Approximate values: calculated results with some random noise added.

At the approximate r²SCAN+rVV10 with HSE06 band edges level, the valence offset (film less substrate) for cubic Ca3BiN(100)/monoclinic HfZrO4(001) [ferroelectric hafnia (100)] is about 5.10 eV.
Applied to the Ge/Si(001) heterostructure with an interfacial Ge or Si atom replaced by Sn (1.69×10¹⁴ per cm²), approximate DFT-HSE06 gives the shift of the band offsets (Ge less Si) as 0.0 eV.
Checked the approximate HSE06 with spin–orbit coupling hole barrier from the first layer into the second for Cd0.5625Mg0.4375S0.875Te0.125/CdS on CdS(001) and got 0.27 eV.
For the binding energy (positive if they attract) (Lu_Hf(+1) + Sn_Hf(0) → Lu_Hf–Sn_Hf(+1)) of the Lu–Sn complex (Lu_Hf–Sn_Hf) in baddeleyite-type hafnium oxide, approximate DFT-HSE06 yields 0.00 eV.
